These calculated values have been blurred a little, so none is exact

Crystal, Space group, Case, Functional, Remark, Result
zinc-blende CdTe, F-43m, Ga on Cd's site next to a vacancy of Te, approximate HSE06 hybrid DFT, -, E_CBM - E(3+/1+) 0.9 eV
Si, -, Au at a substitutional site next to H in an interstitial position, approximate HSE06 hybrid DFT, -, E_CBM - E(0/1-) 0.48 eV
bixbyite In2O3, -, C on the O site next to Hf on the In site, approximate HSE06 hybrid DFT, the host may rearrange around C_O–Hf_In(+5); C_O–Hf_In(+5) may not be converged; C_O–Hf_In(+2) has rearranged away from the named sites, E_CBM - E(5+/2+) 0.33 eV
rhombohedral LaAlO3, R-3c, Ca on La's site next to Ca on La's site, approximate HSE06 hybrid DFT, -, E_CBM - E(1-/2-) 4.44 eV
bixbyite Sc2O3, -, Si on the Sc site next to an O-site vacancy, approximate HSE06 hybrid DFT, -, E_CBM - E(1-/3-) 0.18 eV
BN, F-43m, C on B's site next to Mg on B's site, approximate HSE06 hybrid DFT, -, E_CBM - E(1+/0) 5.52 eV
molybdenite (MoS2), No. 194, Se on the S site next to H in an interstitial position, approximate HSE06 hybrid DFT, -, E_CBM - E(0/1-) 0.02 eV
gallium nitride GaN, -, As on the N site next to Li in an interstitial position, approximate HSE06 hybrid DFT, -, E_CBM - E(2+/1+) 3.07 eV
θ-Al2O3, No. 12, Hf on the Al site next to Si on the Al site, approximate HSE06 hybrid DFT, -, E_CBM - E(0/1-) 0.43 eV
beta-Ga2O3, -, C on the O site next to Ti on the Ga site, approximate HSE06 hybrid DFT, -, E_CBM - E(3+/1+) 1.68 eV
zinc oxide ZnO, -, Mg on the Zn site next to an O-site vacancy, approximate HSE06 hybrid DFT, -, E_CBM - E(2+/0) 0.54 eV
aluminum nitride AlN, -, O on the N site next to an Al-site vacancy, approximate HSE06 hybrid DFT, -, E_CBM - E(1-/2-) 2.74 eV